Estimates for ideal, clean interfaces

ML-predicted r2SCAN+rVV10 predicts that Pd4S (100) [P-421c] on Ti2O3 (01-12) [R-3c] has a work of separation of 2.52 J/m².